formula; space group; system; theory; remark; result
monoclinic LuMnSiO5; C2/c; Cr_Si defect; ML-DD-RSH-CAM; further charges may be stable; (+1/0) defect level above the top of the valence band 1.16 eV
monoclinic ScTaTiSeS4; C2/m; -; ML-DFT-HSE06; -; predicted bandgap energy 0.00 eV